Estimated by a model fitted to DFT

ML-estimated hybrid DFT (HSE06) predicts that an In–Cl defect pair (In_Zr–Cl_i) in zircon-type ZrSiO4 (remark: shallow levels aren't counted) has a (+1/0) CTL below the CBM of 5.69 eV.
ML-estimated hybrid DFT (HSE06) predicts that a Mn–H defect pair (Mn_Ga–H_i) in β-Ga2O3 (remark: shallow levels aren't counted) has a (+3/+2) CTL below the CBM of 3.97 eV.
surrogate hybrid DFT (HSE06) predicts that a Re–Sn defect pair (ReAl–SnAl) in wurtzite AlN [P63mc] (remark: shallow levels aren't counted) has a (0/−1) CTL below the CBM of 1.18 eV.
ML-predicted hybrid DFT (HSE06) predicts that a vacancy–Na defect pair (v_Al–Na_i) in theta-Al2O3 (remark: shallow levels aren't counted) has a (−1/−2) CTL below the CBM of 4.84 eV.
estimated hybrid DFT (HSE06) gives a H–Ni defect pair (H_i–Ni_i) in 4H-SiC [P63mc] (remark: shallow levels aren't counted) a (+2/+1) CTL below the CBM of 3.11 eV.
ML-hybrid DFT (HSE06) gives interstitial Cr next to interstitial O in α-quartz SiO2 [P3221] (remark: shallow levels aren't counted) a (−1/−2) CTL below the CBM of 0.36 eV.
ML-predicted hybrid DFT (HSE06) gives an As–Sn defect pair (AsGa–SnGa) in ZB GaAs (remark: shallow levels aren't counted) a (+3/+2) CTL below the CBM of 1.19 eV.
ML-estimated hybrid DFT (HSE06) predicts that a Li–Mn defect pair (Li_Zr–Mn_i) in ZrHfO4 [Pc] (modeled as an ordered alloy) (remark: shallow levels aren't counted) has a (0/−1) CTL below the CBM of 2.66 eV.